ML-estimated enthalpy of formation (InCl$_3$): -1.3 eV/atom
ML-estimated characteristic Debye temperature (V$_2$Mo$_5$Rb$_6$O$_{23}$): 278 K
ML-estimated specific electrical resistance (BaNi$_{1.53}$Co$_{0.47}$As$_2$): 85 μΩ cm
ML-estimated characteristic Debye temperature (Zr2Mn2.8Sn0.2): 255 K
ML-estimated melting point T_m (Na2ZnGePdS6): 950 K
ML-estimated enthalpy of formation (Eu$_{0.84}$Ba$_{0.16}$O): -3.1 eV/atom
ML-estimated band gap (Er$_3$NdS$_6$): 2.4 eV
ML-estimated characteristic Debye temperature (CeIr2.99Ru0.01): 140 K
ML-estimated unit-cell parameter a (cubic Cu$_2$H$_8$S$_3$N$_2$O$_{12}$ (P2$_1$3, No. 198)): 7.07 Å
ML-estimated thermal conductivity κ (Yb1.8Y0.2Ge2O7): 3.60 W m⁻¹ K⁻¹
ML-estimated band gap (trigonal In$_{0.7}$Lu$_{0.3}$AgTe$_2$ (P3m1, No. 156)): 0.48 eV
ML-estimated band gap (CdKBr$_3$): 4.7 eV
ML-estimated characteristic Debye temperature (Os$_4$Bi$_{12}$La): 157 K
ML-estimated band gap (Ta3P7Se13): 1.9 eV
ML-estimated band gap (Y3AlO6): 6.8 eV
ML-estimated elastic constant C33 (Au$_4$Yb$_3$): 105 GPa